Formula; Symmetry; Theory; ε_1 at 633 nm
Hf2AgSi6; P6/mmm; ML-r²SCAN; -0.7
SrPt2AlSb; P2_1/m; ML-r²SCAN; -5.7